Surrogate-model predictions

1. germanium, N on Ge's site next to interstitial Li: ML-HSE06 binding energy (positive if they attract) (N_Ge(-1) + Li_i(+1) → N_Ge–Li_i(0)) 0.98 eV
2. ferroelectric orthorhombic HfO2, nearest-neighbor pair of a missing O atom and I on the O site: surrogate HSE06 defect-pair binding energy for I_O(-1) + v_O(-2) → I_O–v_O(-3) 1.23 eV
3. SiC (space group F-43m), vacancy-assisted N on C sites (with V_C) with charge -1, 3C: ML-r2SCAN activation energy for migration 3.83 eV
4. zinc-blende AlAs, N on interstitial sites, q = +1: ML-predicted HSE06 long-range migration barrier 1.75 eV